Surrogate-model predictions

a rhombohedral PdCoO$_2$(0001)/cubic Mg$_2$Sn(111) junction was studied in ML-estimated r²SCAN+rVV10 (remark: this method failed a lab check: work of separation), where its work of separation W$_{sep}$ equals 3.13 J/m².
Within ML-estimated r²SCAN+rVV10, P63/mmc Ti2AlN(0001) on Pnma CoB(001) is found to have a work of separation W$_{sep}$ of 6.42 J/m².
a cubic KMgF$_3$(110)/tetragonal LaCuOSe(100) junction was studied in ML-estimated r²SCAN+rVV10, where its work of separation W$_{sep}$ equals 0.89 J/m².
an Ir(001)/polar orthorhombic hafnia-structured ZrO$_2$(110) stack was studied in ML-estimated r²SCAN+rVV10 (remark: this method failed a lab check: a work of adhesion's change between two substrates), where its work of separation W$_{sep}$ equals 1.82 J/m².
a trigonal Ni$_2$In$_3$(0001)/hexagonal ZrNi$_3$(0001) junction was studied in ML-estimated r²SCAN+rVV10, where its work of separation W$_{sep}$ equals 2.78 J/m².
P63/mmc V2GaC(0001) on Fd-3m Fe3O4(111) was studied in ML-estimated r²SCAN+rVV10, where its work of separation W$_{sep}$ equals 3.94 J/m².
Within ML-estimated r²SCAN+rVV10, a RuAl(110)/TaN-terminated tungsten carbide-structured TaN(10$\bar{1}$1) stack (remark: this method has passed no lab check, and failed one on pairs that react) is found to have a work of separation W$_{sep}$ of 3.82 J/m².
Pm-3m NdZn(100) on Aem2 Bi2TeO5(100) was studied in ML-estimated r²SCAN+rVV10 (remark: this method failed a lab check: work of separation), where its work of separation W$_{sep}$ equals 2.82 J/m².
Within ML-estimated r²SCAN+rVV10, a cubic MgS(100)/orthorhombic LaAsTe(001) junction is found to have a work of separation W$_{sep}$ of 0.58 J/m².
Within ML-estimated r²SCAN+rVV10, a cubic Cu(111)/monoclinic BiVO$_4$(110) junction (remark: this method failed a lab check: work of separation) is found to have a work of separation W$_{sep}$ of 0.86 J/m².
Within ML-estimated r²SCAN+rVV10, a cubic FeCo(110)/tetragonal TaMoN(001) junction is found to have a work of separation W$_{sep}$ of 2.41 J/m².
P63/mmc Ti(0001) on Cmcm Fe3Al2Si4(010) was studied in ML-estimated r²SCAN+rVV10, where its work of separation W$_{sep}$ equals 4.04 J/m².
Within ML-estimated r²SCAN+rVV10, a cubic Ni(110)/cubic Pt(111) junction is found to have a work of separation W$_{sep}$ of 4.54 J/m².
Within ML-estimated r²SCAN+rVV10, a hexagonal YCu$_5$(0001)/hexagonal Ru(0001) junction is found to have a work of separation W$_{sep}$ of 4.17 J/m².
Within ML-estimated r²SCAN+rVV10, a rhombohedral KYS$_2$(0001)/rhombohedral TlBiTe$_2$(01$\bar{1}$2) junction is found to have a work of separation W$_{sep}$ of 0.25 J/m².
a cubic Ta(100)/rhombohedral BaTiF$_6$(11$\bar{2}$0) junction was studied in ML-estimated r²SCAN+rVV10 (remark: this method failed a lab check: work of separation), where its work of separation W$_{sep}$ equals 1.18 J/m².
Within ML-estimated r²SCAN+rVV10, a tetragonal TiAl(001)/tetragonal Ni$_2$B(101) junction is found to have a work of separation W$_{sep}$ of 4.97 J/m².
a monoclinic Ni$_3$Sn$_4$(100)/tetragonal FePt(001) junction was studied in ML-estimated r²SCAN+rVV10, where its work of separation W$_{sep}$ equals 3.61 J/m².
Within ML-estimated r²SCAN+rVV10, a cubic K$_2$S(111)/cubic PbSe(100) junction is found to have a work of separation W$_{sep}$ of 0.35 J/m².
Within ML-estimated r²SCAN+rVV10, a cubic VN(100)/tetragonal TaMoN(001) junction is found to have a work of separation W$_{sep}$ of 1.45 J/m².
Within ML-estimated r²SCAN+rVV10, a cubic Au(110)/cubic Y$_2$Ti$_2$O$_7$(110) junction (remark: this method failed a lab check: work of separation) is found to have a work of separation W$_{sep}$ of 0.71 J/m².
a monoclinic BiO$_2$(100)/orthorhombic BiNbO$_4$(010) junction was studied in ML-estimated r²SCAN+rVV10, where its work of separation W$_{sep}$ equals 1.79 J/m².
a tetragonal V$_3$B$_2$(110)/hexagonal NbB$_2$(0001) junction was studied in ML-estimated r²SCAN+rVV10, where its work of separation W$_{sep}$ equals 6.49 J/m².
a Cd(0001)/ZrN(001) stack was studied in ML-estimated r²SCAN+rVV10 (remark: this method has passed no lab check, and failed one on pairs that react), where its work of separation W$_{sep}$ equals 1.34 J/m².
Fd-3m HfW2(110) on P6/mmm MgB2(10-11) was studied in ML-estimated r²SCAN+rVV10, where its work of separation W$_{sep}$ equals 4.22 J/m².
a Nb(110)/MgO(110) stack was studied in ML-estimated r²SCAN+rVV10 (remark: this method failed a lab check: a work of adhesion's change between two substrates), where its work of separation W$_{sep}$ equals 2.1 J/m².
R-3 SbI3(01-12) on R-3c CaCO3(10-14) was studied in ML-estimated r²SCAN+rVV10, where its work of separation W$_{sep}$ equals 0.29 J/m².
a V(110)/AlF$_3$(10$\bar{1}$0) stack was studied in ML-estimated r²SCAN+rVV10 (remark: this method failed a lab check: a work of adhesion's change between two substrates), where its work of separation W$_{sep}$ equals 1.41 J/m².
a tetragonal Hf$_2$Si(001)/hexagonal Zr(0001) junction was studied in ML-estimated r²SCAN+rVV10, where its work of separation W$_{sep}$ equals 3.99 J/m².
Within ML-estimated r²SCAN+rVV10, I4/mmm In(001) on I4/mmm La2BiO2(103) is found to have a work of separation W$_{sep}$ of 0.84 J/m².
Fm-3m CoSi2(110) on P6/mmm CoSn(0001) was studied in ML-estimated r²SCAN+rVV10, where its work of separation W$_{sep}$ equals 4.04 J/m².
a cubic ScPt(111)/tetragonal Th$_2$N$_2$Te(101) junction was studied in ML-estimated r²SCAN+rVV10 (remark: this method failed a lab check: work of separation), where its work of separation W$_{sep}$ equals 1.52 J/m².